amorphous silicon boron oxynitride (B/(Si+B) = 0.13, N/(N+O) = 0.74); ML-r2SCAN+rVV10 (remark: a learned potential made the glass); ΔE_form: -1.44 eV atom⁻¹
amorphous Fe₀.₅₁B₀.₂₃In₀.₁₇W₀.₀₉; ML-DFT-r2SCAN (remark: a learned potential made the glass); ΔE_form: 0.19 eV atom⁻¹
amorphous Ge24Te46Se30; ML-r2SCAN+rVV10 (remark: a learned potential made the glass); ΔE_form: -0.04 eV atom⁻¹
amorphous Te-Al (25 at.% Al, balance Te); ML-r2SCAN+rVV10 (remark: a learned potential made the glass); ΔE_form: -0.19 eV atom⁻¹
amorphous W70Ba16B14 oxynitride with 55% N; ML-r2SCAN+rVV10 (remark: a learned potential made the glass); ΔE_form: -1.54 eV atom⁻¹
amorphous B₀.₅₉Fe₀.₂₁Y₀.₂; ML-DFT-r2SCAN (remark: a learned potential made the glass); ΔE_form: -0.19 eV atom⁻¹
amorphous Te53P47 oxide; ML-r2SCAN+rVV10 (remark: a learned potential made the glass); ΔE_form: -1.64 eV atom⁻¹
amorphous Te₀.₅₇Ba₀.₄₃O₁.₅₇; ML-r2SCAN+rVV10 (remark: a learned potential made the glass); ΔE_form: -1.94 eV atom⁻¹
amorphous Sn40In31Zr29 oxide; ML-r2SCAN+rVV10 (remark: a learned potential made the glass); ΔE_form: -2.33 eV atom⁻¹
amorphous Si₀.₄₇Zr₀.₂₅Al₀.₂₃Ti₀.₀₅O₁.₈₉; ML-r2SCAN+rVV10 (remark: a learned potential made the glass); ΔE_form: -3.17 eV atom⁻¹
amorphous Ta₀.₅₃C₀.₄₇ (2.252 g/cc); ML-r2SCAN+rVV10 (remark: a learned potential made the glass); ΔE_form: -0.23 eV atom⁻¹
amorphous Ta₀.₉₇Ti₀.₀₃O₂.₄₈; ML-r2SCAN+rVV10 (remark: a learned potential made the glass); ΔE_form: -3.03 eV atom⁻¹